Provenance: each value below was estimated by a machine-learned model emulating the named method, and none was calculated or measured. Some random noise has been added.

The table lists the estimated r2SCAN dopant segregation energy (positive if the dopant prefers the semiconductor interior to every interface site) for interstitial Ta at the plane of contact between YSn3 and SiGe(001) (remark: an idealized interface) as about -1.88 eV.
Entry for substitutional In located at the Si(111)/CuGa2 (relaxed from COD 1524302) boundary (remark: an idealized interface): estimated r2SCAN interface segregation energy = -1.1 eV.
The estimated r2SCAN interface segregation energy (lowest-energy interface site minus semiconductor bulk site) for the Tm (hcp)/SiGe(001) heterointerface hosting an interstitial Mo atom (remark: an idealized interface) is -1.7 eV.
Estimated r2SCAN puts the interfacial segregation energy (energy at the preferred interface site, taking the semiconductor interior as zero) for the W interstitial at an interface site in the W (bcc)/Si(001) stack (remark: an idealized interface) at -2.68 eV.
The estimated r2SCAN number for the interface segregation energy (lowest-energy interface site minus semiconductor bulk site) of the HfGe/Si(111) interface with B on the Si sublattice (remark: an idealized interface) is -1.0 eV.
Next is a single Mn interstitial at the interface between Os (hcp) and Si(111) (remark: an idealized interface), where estimated r2SCAN puts the interface segregation energy (referenced to the dopant inside the semiconductor, negative if the best interface site attracts it) at -3.1 eV.
In the estimated r2SCAN+rVV10 description of Nb(110)/wurtzite-type GaN(10-10) with O at 11.4 atoms per nm² between film and substrate (remark: this method failed its lab check), the work of separation after relaxation is 1.2 J/m².
As for TiN(001) on ζ-Fe2N-type Mo2C(111) with C impurities at 1.1e15 cm⁻² trapped beneath the film (remark: not checked against measurements), the film-substrate work of separation (including relaxation, with the impurity remaining on the surface where it is more stable) with estimated r2SCAN comes out at 1.0 J/m2.
The defect-pair binding energy obtained with estimated HSE06 for Ba occupying one Si site and Ta at an interstitial site side by side in SiGe, ordered as zinc blende (the real alloy is random) (remark: all defects neutral) is 2.2 eV.
Property: pair binding energy (neutral charge states, negative if unbound); system: a defect pair in Si with Pd on the Si sublattice next to a single F interstitial; estimated HSE06 value: about 1.4 eV.
For Ga on a host lattice site at the junction of In and Si(110) (remark: an idealized interface), the best-site segregation energy at the estimated r2SCAN level of theory is -0.59 eV.
At the estimated r2SCAN level, the segregation energy (energy change on moving the dopant from inside the semiconductor to its most stable interface site) for interstitial F at the plane of contact between amorphous AlO1.29N0.14 and Si(001) (remark: an idealized interface; a learned potential made the glass) is -1.3 eV.
Going by estimated r2SCAN, the bulk-to-interface transfer energy (dopant energy at the best interface site minus that in the semiconductor) for B occupying one Si site at the plane of contact between Pt and Si(001) (remark: an idealized interface) should be about -0.4 eV.
Note that the estimated HSE06 pair binding energy (neutral charge states, negative if unbound) for interstitial Cr as a nearest neighbour of an interstitial Cu atom in ZnO (P63mc) is 0.6 eV.
Checked the estimated HSE06 full dissociation energy (cost of separating the cluster into a vacancy and individual dopants, all neutral) for a cluster of three In and one Sn substituted next to a vacancy in Ge (Fd-3m) and got about 3.87 eV.
The estimated HSE06 total binding energy for a vacant site bordered by one Ga and three Mg in substitutional positions in Si (Fd-3m) (remark: all defects neutral) is about 6.5 eV.
In this work, the relaxed separation energy per unit area for TiAl(101) on TaB(111) (CrB structure) with C at a coverage of 0.58 ML trapped beneath the film (remark: not checked against measurements) at the estimated r2SCAN level is 3.3 J/m².
The value we adopt for the estimated HSE06 binding energy (drop in energy from two distant neutral defects to one neutral pair) of a defect pair in Si2N2O (Cmc21) with one Sc atom in place of a host N atom next to the C-on-Si substitution is about 3.3 eV.
